Machine-learning estimates, not calculations

Q: What does ML-estimated HSE06 hybrid DFT give for Cl on C's site next to S on C's site in 4H-SiC in P63mc?
A: The E_bind (positive if bound) for (Cl_C–S_C)••••• from Cl_C••• + S_C•• is -2.42 eV.

Task: estimate the estimated HSE06 hybrid DFT result for the K–Na complex (K_Zr–Naᵢ) in monoclinic zirconium dioxide in P2₁/c (remark: shallow levels aren't counted).
Answer: E(0/2−) - E_VBM 1.63 eV

Q: What does estimated HSE06 hybrid DFT give for the Al–N complex (Al_Hf–Nᵢ) in baddeleyite-type hafnia (remark: shallow levels aren't counted)?
A: The E(2+/+) - E_VBM is 1.72 eV.

Task: estimate the surrogate HSE06 hybrid DFT result for Be on Al's site next to interstitial Be in alpha-Al2O3 in R-3c.
Answer: E_bind (positive if bound) for Fermi level in the middle of the gap 1.92 eV